Estimated by a model fitted to DFT

Task: estimate the estimated r2SCAN+rVV10 result for the fcc Rh(111)/body-centered tetragonal In(101) interface.
Answer: work of separation 3.31 J/m²

Q: What does estimated r2SCAN+rVV10 give for the cubic HfRu(110)/tetragonal SrGa4(112) interface?
A: The work of separation is 2.66 J/m².

Task: estimate the estimated r2SCAN+rVV10 result for the tetragonal Pr2O2Te(101)/orthorhombic SrCaSi(001) interface.
Answer: work of separation 0.88 J/m²

Q: What does estimated r2SCAN+rVV10 give for the L12 CuAu3(100)/η′-Cu6Sn5(100) interface?
A: The work of separation is 2.37 J/m².

Q: What does estimated r2SCAN+rVV10 give for the α-W(111)/cubic K2O(111) interface (remark: this method failed a lab check: work of separation)?
A: The work of separation is 2.23 J/m².

Q: What does estimated r2SCAN+rVV10 give for the tetragonal Ta2B(001)/trigonal Te(10-10) interface (remark: this method failed a lab check: work of separation)?
A: The work of separation is 3.31 J/m².

Task: estimate the estimated r2SCAN+rVV10 result for the cubic Ti2C(100)/B2 VTc(110) interface.
Answer: work of separation 4.19 J/m²

Q: What does estimated r2SCAN+rVV10 give for Pm-3m Ti3AlN(100) on I4/mmm NbGa3(112)?
A: The work of separation is 2.82 J/m².

Task: estimate the estimated r2SCAN+rVV10 result for the cementite-type Cr3C(011)/hexagonal Mg(0001) interface.
Answer: work of separation 2.8 J/m²

Task: estimate the estimated r2SCAN+rVV10 result for the tetragonal MoO2(001)/hexagonal Ru(0001) interface.
Answer: work of separation 2.16 J/m²

Task: estimate the estimated r2SCAN+rVV10 result for the cubic FeRh(100)/cubic ZrB12(110) interface.
Answer: work of separation 5.02 J/m²

Q: What does estimated r2SCAN+rVV10 give for Pm-3m ZrIr3(100) on P4/nmm Bi2OS2(001) (remark: this method failed a lab check: work of separation)?
A: The work of separation is 2.48 J/m².

Q: What does estimated r2SCAN+rVV10 give for the trigonal Ta2C(10-10)/spinel ZnCr2O4(111) interface (remark: this method failed a lab check: work of separation)?
A: The work of separation is 3.57 J/m².

Q: What does estimated r2SCAN+rVV10 give for the trigonal Co2AlSi2(01-11)/cubic LaMg2(100) interface?
A: The work of separation is 2.43 J/m².

Q: What does estimated r2SCAN+rVV10 give for the cubic HfRu(111)/cubic ScAs(100) interface?
A: The work of separation is 2.67 J/m².

Q: What does estimated r2SCAN+rVV10 give for the cubic CoAl(111)/orthorhombic HfTe5(010) interface?
A: The work of separation is 1.86 J/m².

Q: What does estimated r2SCAN+rVV10 give for Fm-3m TaN(100) on Pm-3m Sr3SnO(100)?
A: The work of separation is 1.61 J/m².

Task: estimate the estimated r2SCAN+rVV10 result for the hexagonal C(0001)/tetragonal Mo5Ge3(110) interface.
Answer: work of separation 0.46 J/m²

Q: What does estimated r2SCAN+rVV10 give for the NaCl-type ThGe(100)/hexagonal YCuO2(11-22) interface (remark: this method failed a lab check: work of separation)?
A: The work of separation is 1.48 J/m².

Task: estimate the estimated r2SCAN+rVV10 result for the hexagonal ZnS(10-10)/monoclinic AlNbO4(001) interface.
Answer: work of separation 0.55 J/m²

Q: What does estimated r2SCAN+rVV10 give for the orthorhombic InVO4(010)/cubic BP(111)B interface?
A: The work of separation is 1.42 J/m².

Q: What does estimated r2SCAN+rVV10 give for the antiperovskite Ti3InN(111)/monoclinic ZrTe3(001) interface?
A: The work of separation is 1.65 J/m².

Task: estimate the estimated r2SCAN+rVV10 result for the pyrite-type CuS2(110)/hexagonal Nb2GaC(0001) interface.
Answer: work of separation 4.68 J/m²

Task: estimate the estimated r2SCAN+rVV10 result for the palmierite-type Ba3P2O8(0001)/cubic LiBr(110) interface.
Answer: work of separation 0.27 J/m²